{"formula": "CuScSnSe₃", "sg": "Pnma, orthorhombic", "case": "Cu-on-Sn antisite", "xc": "ML-DFT-HSE06", "remark": "further charges may be stable", "(+/0) donor level above the valence band [eV]": 0.01}
{"formula": "BaSnS3", "sg": "Pnma", "case": "interstitial H", "xc": "ML-DD-RSH-CAM", "remark": "further charges may be stable", "(+/0) donor level above the valence band [eV]": 1.91}
{"formula": "RbSc₃F₁₀", "sg": "Pmma, orthorhombic", "case": "Rb-on-F antisite", "xc": "ML-r2SCAN with HSE06 band edges", "remark": "further charges may be stable", "(+/0) donor level above the valence band [eV]": 6.55}
{"formula": "SrBi₂O₄", "sg": "C2/m, monoclinic", "case": "S at the Bi position", "xc": "ML-r2SCAN+rVV10 with HSE06 band edges", "remark": "further charges may be stable", "(+/0) donor level above the valence band [eV]": 2.58}
{"formula": "LiNO₃ (lithium nitrate)", "sg": "P1, triclinic", "case": "Li self-interstitial", "xc": "ML-r2SCAN with HSE06 band edges", "remark": "further charges may be stable", "(+/0) donor level above the valence band [eV]": 3.61}
{"formula": "CaScCF", "sg": "R-3m, rhombohedral", "case": "F-on-Ca antisite", "xc": "ML-r2SCAN+rVV10 with HSE06 band edges", "remark": "further charges may be stable", "(+/0) donor level above the valence band [eV]": 0.45}
{"formula": "Ca4GeN4", "sg": "Cmc21", "case": "N vacancy", "xc": "ML-DD-RSH-CAM", "remark": "further charges may be stable", "(+/0) donor level above the valence band [eV]": 2.71}
{"formula": "WMoN₄H₄", "sg": "P-3m1, trigonal", "case": "H vacancy", "xc": "ML-r2SCAN+rVV10 with HSE06 band edges", "remark": "further charges may be stable", "(+/0) donor level above the valence band [eV]": 0.32}
{"formula": "RbNaLaNbO5", "sg": "P4/nmm", "case": "O vacancy", "xc": "ML-DD-RSH-CAM", "remark": "further charges may be stable", "(+/0) donor level above the valence band [eV]": 5.34}
{"formula": "KNa₂GaO₃", "sg": "Pnma, orthorhombic", "case": "Ga vacancy", "xc": "ML-DFT-HSE06", "remark": "further charges may be stable", "(+/0) donor level above the valence band [eV]": 1.37}
{"formula": "In₂AsP", "sg": "P-4m2, tetragonal", "case": "Nd at the In position", "xc": "ML-r2SCAN with HSE06 band edges", "remark": "further charges may be stable; 4f levels left out", "(+/0) donor level above the valence band [eV]": 0.01}
{"formula": "B₃GaN₄", "sg": "Cm, monoclinic", "case": "N-on-Ga antisite", "xc": "ML-DD-RSH-CAM", "remark": "further charges may be stable", "(+/0) donor level above the valence band [eV]": 2.48}
{"formula": "SrLaMgTaO₆", "sg": "Pc, monoclinic", "case": "Y at the Sr position", "xc": "ML-r2SCAN with HSE06 band edges", "remark": "further charges may be stable", "(+/0) donor level above the valence band [eV]": 4.94}
{"formula": "BaS (barium monosulfide)", "sg": "Fm-3m, cubic", "case": "S vacancy", "xc": "ML-DD-RSH-CAM", "remark": "further charges may be stable", "(+/0) donor level above the valence band [eV]": 3.52}
{"formula": "Cu₂InGaO₄", "sg": "P-3m1, trigonal", "case": "Sc at the Cu position", "xc": "ML-r2SCAN with HSE06 band edges", "remark": "further charges may be stable", "(+/0) donor level above the valence band [eV]": 1.80}
{"formula": "HfZrSn2O6", "sg": "R-3m", "case": "Sr on Hf's site", "xc": "ML-DFT-HSE06", "remark": "further charges may be stable", "(+/0) donor level above the valence band [eV]": 0.35}
{"formula": "ZnAl₂S₄ (zinc aluminum sulfide)", "sg": "P-42₁c, tetragonal", "case": "Nd at the Zn position", "xc": "ML-DFT-HSE06", "remark": "further charges may be stable; 4f levels left out", "(+/0) donor level above the valence band [eV]": 3.29}
{"formula": "BaCuSF (barium copper sulfide fluoride)", "sg": "P4/nmm, tetragonal", "case": "Mg at the Cu position", "xc": "ML-DD-RSH-CAM", "remark": "further charges may be stable", "(+/0) donor level above the valence band [eV]": 3.31}
{"formula": "SrWO₄ (strontium tungsten oxide)", "sg": "P4/nbm, tetragonal", "case": "F at the O position", "xc": "ML-DFT-HSE06", "remark": "further charges may be stable", "(+/0) donor level above the valence band [eV]": 3.96}
{"formula": "Y3CuGeS7", "sg": "P63", "case": "Pm on Ge's site", "xc": "ML-DFT-HSE06", "remark": "further charges may be stable; 4f levels left out", "(+/0) donor level above the valence band [eV]": 0.32}
{"formula": "C₆H₅K₂NaO₇ (dipotassium sodium citrate)", "sg": "P-1, triclinic", "case": "Cl at the O position", "xc": "ML-r2SCAN+rVV10 with HSE06 band edges", "remark": "further charges may be stable", "(+/0) donor level above the valence band [eV]": 3.05}
{"formula": "ThPCl", "sg": "P4/nmm, tetragonal", "case": "Cl vacancy", "xc": "ML-DFT-HSE06", "remark": "further charges may be stable", "(+/0) donor level above the valence band [eV]": 1.18}
{"formula": "Sr₃Tl₂O₆", "sg": "I4/mmm, tetragonal", "case": "Sr self-interstitial", "xc": "ML-r2SCAN with HSE06 band edges", "remark": "further charges may be stable", "(+/0) donor level above the valence band [eV]": 1.43}
{"formula": "LiTaH₆", "sg": "R-3, rhombohedral", "case": "Li self-interstitial", "xc": "ML-r2SCAN with HSE06 band edges", "remark": "further charges may be stable", "(+/0) donor level above the valence band [eV]": 3.91}
{"formula": "La₂PdSiO₆", "sg": "Pnma, orthorhombic", "case": "O vacancy", "xc": "ML-DFT-HSE06", "remark": "further charges may be stable", "(+/0) donor level above the valence band [eV]": 1.60}
{"formula": "ZnInAsTe", "sg": "R3m, rhombohedral", "case": "H in an interstitial position", "xc": "ML-DFT-HSE06", "remark": "further charges may be stable", "(+/0) donor level above the valence band [eV]": 1.01}
{"formula": "P₁₅S₂", "sg": "P1, triclinic", "case": "S vacancy", "xc": "ML-DD-RSH-CAM", "remark": "further charges may be stable", "(+/0) donor level above the valence band [eV]": 0.21}
{"formula": "Na3SbSe3", "sg": "P213", "case": "La on Sb's site", "xc": "ML-DFT-HSE06", "remark": "further charges may be stable", "(+/0) donor level above the valence band [eV]": 0.35}
{"formula": "In5ScN6", "sg": "P21/c", "case": "interstitial Sc", "xc": "ML-r2SCAN with HSE06 band edges", "remark": "further charges may be stable", "(+/0) donor level above the valence band [eV]": 1.31}
{"formula": "CaMg₂As₂", "sg": "P-3m1, trigonal", "case": "As vacancy", "xc": "ML-DD-RSH-CAM", "remark": "further charges may be stable", "(+/0) donor level above the valence band [eV]": 2.03}
{"formula": "HfSnTe4", "sg": "Cmc21", "case": "interstitial Hf", "xc": "ML-r2SCAN+rVV10 with HSE06 band edges", "remark": "further charges may be stable", "(+/0) donor level above the valence band [eV]": 0.71}
{"formula": "YScO₃ (yttrium orthoscandate)", "sg": "P6₃cm, hexagonal", "case": "Co at the Sc position", "xc": "ML-r2SCAN with HSE06 band edges", "remark": "further charges may be stable", "(+/0) donor level above the valence band [eV]": 1.24}